Estimates, from a fitted model

# ML-estimated E_g [electron volts]; ML-estimated thermal conductivity [W/(m K)]; ML-estimated Debye temperature [kelvin]
CsCd4Al5S12, 3.43 1.20 252
Bi6Ag5AsS14, 1.07 0.395 182
Ge0.95Si0.05Se2, 2.31 1.89 184
Cs0.3Rb2.7Ru2Cl9, 1.59 0.81 155
CuCd2AlTe4, 1.71 1.97 187
Ba0.18Sr2.82Ca2Hf2N6, 2.03 2.23 378
RuCeO4, 0.77 5.2 446
Ba0.2Sr1.8ZnWO6, 3.65 2.37 364
Ba3Y2P4Se16, 2.22 0.77 190
MnCeSO, 1.10 2.68 310
Hf0.9Ir0.1Se2, 0.98 3.79 191
Cs6SeI4, 3.92 0.55 116
HgI1.96N0.04O6, 3.49 0.84 179
Cs0.5K0.5AsSe2, 1.81 0.70 143
AgRb2SbSi3I18, 1.96 0.279 106
Cu0.2Sb2Os0.8 (space group #58), 0.23 4.40 296
Ca0.2Sr1.8MgSi2O7, 7.00 2.04 513
K4BeAs0.2P1.8, 1.70 1.65 228
Mo2Na2S2O11, 3.47 2.13 311
SrHg2N2, 0.90 3.77 222
K3Sb2Br9 (space group #164), 2.48 0.419 141
In0.04Ga0.04Si0.0095Sn0.9405Te, 0.32 1.14 186
La2SeI2O11, 4.44 1.26 277
SbTeBr, 1.35 1.04 148
Ni0.65Mg0.35O, 3.88 16.0 666
AlN0.97O0.03, 6.07 84 948
Fe1.42Mg0.58SiO4, 3.60 2.85 576
In2Cs2S5, 2.86 0.85 162
Nb2Sb0.5AsAu2.5Se11 (space group Cc), 1.10 0.77 174
Mo2GaAlSe4, 1.28 3.16 269
CaIn2Te4 (space group #70), 1.21 0.79 162
HZnN, 3.06 10.7 400